# Properties predicted by machine learning for real and hypothetical materials

With ML-r2SCAN+rVV10 with HSE06 band edges, we obtain for P4/mmm FeNi(001) on R-3m MgAl2Se4(0001) (remark: this method failed a lab check) a Schottky barrier to the valence band of 1.70 eV.

Calculations on TmAu(110) (Pm3̄m)/CdGeAs₂(100) (I4̄2d) with ML-r2SCAN+rVV10 with HSE06 band edges (remark: this method failed a lab check; 4f levels left out) yield a Schottky barrier to the valence band of 0.49 eV.

With ML-r2SCAN+rVV10 with HSE06 band edges, we obtain for R-3c LaCuO3(01-12) on F-43m BeSe(100) (remark: this method failed a lab check) a Schottky barrier to the valence band of 0.64 eV.

With ML-r2SCAN+rVV10 with HSE06 band edges, we obtain for YSi₂(101̄0) (P6/mmm)/RuS₂(100) (Pa3̄) (remark: this method failed a lab check) a Schottky barrier to the valence band of 1.52 eV.

Calculations on Co₂FeSi(111) (Fm3̄m)/Li₃Sb(110) (Fm3̄m), coincidence cell 2 with ML-r2SCAN+rVV10 with HSE06 band edges (remark: this method failed a lab check) yield a Schottky barrier to the valence band of 0.54 eV.

With ML-r2SCAN+rVV10 with HSE06 band edges, we obtain for NbGe₂(0001) (P6₂22)/SrSiO₃(101̄) (C2/c) (remark: this method failed a lab check) a Schottky barrier to the valence band of 4.52 eV.

With ML-r2SCAN+rVV10 with HSE06 band edges, we obtain for Ni₃Se₂(011̄2) (R32)/Mg₂Sn(111) (Fm3̄m) (remark: this method failed a lab check) a Schottky barrier to the valence band of -0.21 eV.

Calculations on Ni₂In₃(0001) (P3̄m1)/CaSO₄(001) (Cmcm) with ML-r2SCAN+rVV10 with HSE06 band edges (remark: this method failed a lab check) yield a Schottky barrier to the valence band of 4.57 eV.

With ML-r2SCAN+rVV10 with HSE06 band edges, we obtain for Pd(111) (Fm3̄m)/InSe(0001) (R3m) (remark: this method failed a lab check) a Schottky barrier to the valence band of 0.94 eV.

With ML-r2SCAN+rVV10 with HSE06 band edges, we obtain for Pnma Pd3B(010) on Pbca HfO2(011) (remark: this method failed a lab check) a Schottky barrier to the valence band of 3.58 eV.

With ML-r2SCAN+rVV10 with HSE06 band edges, we obtain for Ag(110) (Fm3̄m)/Li₂AgSb(110) (F4̄3m) (remark: this method failed a lab check) a Schottky barrier to the valence band of -0.30 eV.

Calculations on R-3m Bi3Se4(0001) on P-3m1 BaMg2P2(10-11), fit 2 with ML-r2SCAN+rVV10 with HSE06 band edges (remark: this method failed a lab check) yield a Schottky barrier to the valence band of 0.21 eV.

With ML-r2SCAN+rVV10 with HSE06 band edges, we obtain for PrPt₂(100) (Fd3̄m)/Ge(111) (Fd3̄m), coincidence cell 4 (remark: this method failed a lab check; 4f levels left out) a Schottky barrier to the valence band of 0.08 eV.

Calculations on SrMg(100) (Pm3̄m)/Ge(111) (Fd3̄m) with ML-r2SCAN+rVV10 with HSE06 band edges (remark: this method failed a lab check) yield a Schottky barrier to the valence band of 0.21 eV.

With ML-r2SCAN+rVV10 with HSE06 band edges, we obtain for P4/mmm MnAl(201) on C2/m Gd3BiO3(20-1) (remark: this method failed a lab check; 4f levels left out) a Schottky barrier to the valence band of -0.23 eV.

With ML-r2SCAN+rVV10 with HSE06 band edges, we obtain for Ti₃Se₄(101̄0) (P6₃/m)/Na₃OCl(100) (Pm3̄m), coincidence cell 3 (remark: this method failed a lab check) a Schottky barrier to the valence band of 3.42 eV.